Rough figures, taken from calculations and perturbed at random

* diamond cubic Si (space group Fd-3m), interstitial O next to interstitial O: approximate hybrid DFT (HSE06) binding energy (positive if they attract) (Fermi level at the conduction band's bottom) 0.29 eV
* 4H-SiC (space group P63mc), O on C's site next to interstitial N: approximate hybrid DFT (HSE06) (remark: O_C–N_i(+1) can rearrange into a lower defect; O_C–N_i can rearrange into a lower defect; N_i can rearrange into a lower defect) binding energy (positive if they attract) (O_C(+2) + N_i(-1) → O_C–N_i(+1)) 3.22 eV
* monoclinic HfO2 (space group P21/c), C on O's site next to Mg on Hf's site: approximate hybrid DFT (HSE06) binding energy (positive if they attract) (C_O(+4) + Mg_Hf(-2) → C_O–Mg_Hf(+2)) 3.17 eV
* wurtzite GaN (space group P63mc), C on Ga's site next to P on N's site: approximate hybrid DFT (HSE06) (remark: C_Ga–P_N(+1) can rearrange into a lower defect; C_Ga–P_N can rearrange into a lower defect) binding energy (positive if they attract) (Fermi level at the conduction band's bottom) 1.4 eV
* corundum Al₂O₃ (space group R3̄c), Cu interstitial migration, doubly positive, unpaired electrons: 1: approximate hybrid DFT (HSE06) migration barrier (in all three dimensions) 2.06 eV